Approximate values from a learned model for known or invented materials (not calculations).

We ran ML-r2SCAN+U and HSE06 on rhombohedral Ta₂V₄O₉ (#148) and found that its electronic permittivity is 6.16.

When LaAl3Te3S3 (Cc) is calculated with ML-r²SCAN, the electronic permittivity by r2SCAN is 6.07.

We ran ML-HSE06 on tetragonal Ca₂CuUO₆ (#139) and found that its electronic permittivity is 4.24.

We ran ML-r²SCAN on Zn4Te3S (Pmn21) and found that its electronic permittivity is 7.19.